Machine-learning estimates, not calculations

At the surrogate r2SCAN+rVV10 level, TiNiSn(110) (F-43m) covered by Cr3C2(100) (Pnma) (remark: this method failed a lab check: work of separation) shows a W_sep of 3.88 J m⁻². According to surrogate r2SCAN+rVV10, LaSF(101) (P4/nmm) covered by HgF2(110) (Fm-3m) has a W_sep of 2.05 J m⁻². According to surrogate r2SCAN+rVV10, Co2MnAl(111) (Fm-3m) covered by Ru(0001) (P63/mmc) has a W_sep of 4.98 J m⁻². At the surrogate r2SCAN+rVV10 level, Y2O3(110) (Ia-3) covered by Ti5Si3(10-10) (P63/mcm) (remark: this method failed a lab check: work of separation) shows a W_sep of 2.22 J m⁻². According to surrogate r2SCAN+rVV10, ThN(100) (Fm-3m) covered by Ir(100) (Fm-3m) has a W_sep of 3.94 J m⁻². According to surrogate r2SCAN+rVV10, In2Ge2O7(010) (C2/m) covered by MoGe2(001) (Pnma) (remark: this method failed a lab check: work of separation) has a W_sep of 2.2 J m⁻². According to surrogate r2SCAN+rVV10, ZrSi(010) (Cmcm) covered by Ir3Si4(100) (Pnma) has a W_sep of 2.77 J m⁻². At the surrogate r2SCAN+rVV10 level, P63/mmc SrCuAs(10-10) on Fm-3m KCl(100) shows a W_sep of 0.43 J m⁻².